ML-r2SCAN+D3 predicts that amorphous Ga$_{10}$Ge$_{41}$Te$_{49}$ (at.%) (remark: a learned potential made the glass) has an estimated energy gap excluding band tails of 1.04 eV.